Machine-learning estimates, not calculations

Sr(111)/YB$_{2}$(10$\bar{1}$1) interface / ML-estimated r²SCAN+rVV10 (remark: this method has passed no lab check, and failed one on pairs that react) / W$_{sep}$: 1.37 J/m2